Estimated by a model fitted to DFT

Compound, Space group, System, Method, Remark, Result
β-Si3N4, -, Na interstitial adjacent to the Re-on-Si substitution, ML-HSE06, shallow levels aren't counted, transition level above valence band (+3/+2) 0.36 eV
alpha-Ge, -, one S atom in place of a host Ge atom next to the Lu-on-Ge substitution, ML-predicted HSE06, shallow levels aren't counted, thermodynamic +1/0 level above the valence band 0.52 eV
2H-AlN, -, substitutional Zn on the Al site immediately neighbouring Y substituting for Al, ML-predicted HSE06, shallow levels aren't counted, position of the +1/0 level above the VBM 0.19 eV
4H-SiC, -, Ti at a site normally held by Si directly beside the Ti_C substitutional defect, ML-predicted HSE06, shallow levels aren't counted, +2/+1 ionization level above the VBM 0.55 eV
"Hf0.5Zr0.5O2 in hafnia's polar orthorhombic form, with Hf and Zr in alternate (001) planes", -, Be on Zr's site next to Cd on Hf's site, estimated HSE06, shallow levels aren't counted, thermodynamic -1/-2 level above the valence band 1.46 eV
rock-salt MgO, -, "nearest-neighbor pair of an extra, interstitial cobalt atom and a carbon interstitial", surrogate HSE06, shallow levels aren't counted, ε(0/-1) above the valence band maximum 4.73 eV
cubic Sc2O3, Ia-3, B on Sc's site next to Re on Sc's site, surrogate HSE06, shallow levels aren't counted, energy of the -1/-2 transition above the valence band top 5.06 eV
α-Al2O3, R-3c, Nb on Al's site next to a vacancy of Al, ML-HSE06, shallow levels aren't counted, E(-1/-2) − E_VBM 5.08 eV